crystal & symmetry & theory & result \\
\hline
Au2SbAs & R-3m & ML-r2SCAN & lowest of the three principal unscreened plasma energies 7.70 eV \\
IrCoAs$_{2}$ & P6$_{3}$/mmc & ML-r2SCAN & C$_{13}$ 136 GPa \\